Task: estimate the ML-RPBE result for a (210)-oriented Ta2WGa2 surface (space group #127).
Answer: H adsorption energy (RPBE) -1.0 eV